compound  space group  theory  static relative permittivity
Lu2(HPO3)3  Pnma, orthorhombic  ML-DFT-r2SCAN  6.21
BaSr3Pb4O12  P-6m2  ML-r2SCAN+U, with HSE06's ε∞  19.6
Cd4MnS5  P42/n  ML-DFT-r2SCAN  8.7
PtNbO3  R-3, rhombohedral  ML-r2SCANh  24.4